The numbers that follow are not calculations or measurements: all are machine-learned estimates of what the specified method would give. Some random noise has been added.

Within the estimated HSE06 approximation, the binding energy (positive if they attract) (between neutral defects) for interstitial Nb next to interstitial O in zinc-blende SiGe (F-43m, an ordered alloy) takes the value 0.7 eV.
The estimated HSE06 number for the binding energy (positive if they attract) (between neutral defects) of a complex of nitrogen at a substitutional site and silver at a substitutional site (N(Si)–Ag(Si)) in elemental silicon-I is 2.26 eV.
The binding energy (positive if they attract) (between neutral defects) for a Bi_Si-Hᵢ pair in zinc-blende SiGe (alloy in an ordered configuration), according to estimated HSE06, is about 0.27 eV.
For the total cluster binding energy of a cluster of one Bi and one B substituted next to a vacancy in diamond cubic Si (Fd-3m) (remark: all defects neutral), estimated HSE06 yields 2.77 eV.
For a tungsten substitutional on germanium adjacent to a manganese substitutional on germanium (W_Ge–Mn_Ge) in zinc blende SiGe (an ordered alloy), we find the estimated HSE06 pairing energy (positive if bound) for neutral defects to be 0.5 eV.
Q: What is the estimated HSE06 binding energy (positive if they attract) (between neutral defects) for the Br_Si–Ag_i center in Si-I? A: 1.69 eV.
For a substitutional Ag dopant neighboring a vanadium interstitial in α-Ge, the estimated HSE06 binding energy (positive if they attract) (between neutral defects) is 1.5 eV.
Estimated HSE06 pair binding energy (energy cost of separating the pair) for neutral defects for a pair made of Y at the Si position and interstitial Sc in zincblende SiGe (modeled as an ordered alloy): 2.6 eV.
For a single AsTe2V defect in α-Ge (remark: all defects neutral), the total vacancy-dopant binding energy at the estimated HSE06 level of theory is 6.3 eV.
The estimated HSE06 data give the binding energy (positive if they attract) (between neutral defects) for a nearest-neighbor Ta_i–S_i pair in α-germanium as 0.9 eV.
Note on the complex formed when one Zn atom in an interstitial position joins a vacant site bordered by three Bi in substitutional positions in diamond cubic Si (Fd-3m): interstitial detachment energy (cost of moving the added interstitial far from the cluster, all species neutral) with estimated HSE06 is about 2.80 eV.
Estimated HSE06 predicts the capture energy (drop in energy on adding one neutral interstitial to the neutral cluster) for the defect in diamond-cubic Ge (Fd-3m) made by adding one Ag atom in an interstitial position to a monovacancy with two B substituted in its first shell to be about 3.5 eV.
The estimated HSE06 result for the binding energy Eb (neutral pair from neutral constituents, isolated defects minus complex) of substitutional Na on the Ge site paired with substitutional Mg on the Si site (Na_Ge–Mg_Si) in zincblende Si0.5Ge0.5 (ordered arrangement of the alloy atoms) is 1.99 eV.
The estimated HSE06 interstitial binding energy (relative to the existing neutral cluster and a distant neutral interstitial, positive if bound) for a single Ni interstitial added to a single Ga3V defect in diamond-cubic germanium (Fd-3m) is 2.8 eV.
The estimated HSE06 prediction for the overall cluster binding energy (all species neutral, positive when more stable than the fully separated parts) of the dopant-decorated vacancy In2GaV in Si (elemental silicon) is about 4.8 eV.
With the estimated HSE06 functional, the binding energy of the added interstitial for the defect in silicon-I made by adding the Zr interstitial to a dopant-vacancy complex of composition Sn3V (remark: all defects neutral) works out to 1.64 eV.
For the association energy (isolated defects minus complex) for neutral defects of a pair made of the Pd interstitial and Al at a substitutional site in diamond-cubic Ge (No. 227), estimated HSE06 yields about 1.41 eV.
The entry for the Au_i-S_i associate in diamond-cubic Ge records the estimated HSE06 binding energy of the complex (energy released on pairing) for neutral defects as 1.38 eV.
